KV4O10F (space group Cm), at 300 K | ML-r2SCAN meta-GGA | κ$_{lat}$ without phonon-isotope scattering: 1.94 W/(m·K)
Ca$_{6}$N$_{2}$Se$_{3}$ (space group Pmmn, no. 59), absolute temperature 300 K | ML-r2SCAN meta-GGA | κ$_{lat}$ without phonon-isotope scattering: 2.45 W/(m·K)
Sc$_{2}$Pa$_{4}$NiTe$_{4}$S$_{10}$ (space group C2/m, no. 12), absolute temperature 300 K | ML-r2SCAN meta-GGA | κ$_{lat}$ without phonon-isotope scattering: 2.10 W/(m·K)
SrSnSe2 (space group P21/c), temperature: 300 | ML-r2SCAN+rVV10 | direction-averaged phonon thermal conductivity of the isotopically pure crystal at 300 K from the Boltzmann transport equation with r2SCAN: 1.68 W/(m·K)
Na$_{3}$CuO$_{2}$ (space group Ibam, no. 72), temperature: 300 | ML-r2SCAN meta-GGA | direction-averaged phonon thermal conductivity of the isotopically pure crystal at 300 K from the Boltzmann transport equation with r2SCAN: 4.3 W/(m·K)
CaGa4Sb4Te (space group R3m), at 300 K | ML-r2SCAN+rVV10 | κ$_{lat}$ without phonon-isotope scattering: 7.7 W/(m·K)
Al2CTe (space group I-42d), at 300 K | ML-r2SCAN meta-GGA | κ$_{lat}$ without phonon-isotope scattering: 22.6 W/(m·K)
CaPb$_{2}$I$_{6}$ (space group R$\bar{3}$m, no. 166), absolute temperature 300 K | ML-r2SCAN+rVV10 | κ$_{lat}$ without phonon-isotope scattering: 0.71 W/(m·K)
LaYZn6Te4Se4 (space group #11), 300 K | ML-r2SCAN+rVV10 | κ$_{lat}$ without phonon-isotope scattering: 1.30 W/(m·K)
ordered BeSe$_{0.5}$Te$_{0.5}$ (space group R3m, no. 160), temperature: 300 | ML-r2SCAN+rVV10 | direction-averaged phonon thermal conductivity of the isotopically pure crystal at 300 K from the Boltzmann transport equation with r2SCAN: 89 W/(m·K)
Hg$_{2}$La$_{2}$O$_{5}$ (space group P2$_{1}$, no. 4), absolute temperature 300 K | ML-r2SCAN meta-GGA | κ$_{lat}$ without phonon-isotope scattering: 2.73 W/(m·K)
Sc2(CN2)3 (space group R-3c), temperature: 300 | ML-r2SCAN meta-GGA | direction-averaged phonon thermal conductivity of the isotopically pure crystal at 300 K from the Boltzmann transport equation with r2SCAN: 4.7 W/(m·K)
Mg4Te3S (space group P1) | ML-r2SCAN meta-GGA | direction-averaged phonon thermal conductivity of the isotopically pure crystal at 300 K from the Boltzmann transport equation with r2SCAN: 7.0 W/(m·K)
InB$_{2}$CrO$_{6}$ (space group C2/c, no. 15) | ML-r2SCAN meta-GGA | direction-averaged phonon thermal conductivity of the isotopically pure crystal at 300 K from the Boltzmann transport equation with r2SCAN: 18.4 W/(m·K)
SrSe (space group I4/mcm, no. 140), absolute temperature 300 K | ML-r2SCAN+rVV10 | κ$_{lat}$ without phonon-isotope scattering: 4.5 W/(m·K)
Zr2CoAsPO10 (space group P-1), at 300 K | ML-r2SCAN+U | κ$_{lat}$ without phonon-isotope scattering: 3.6 W/(m·K)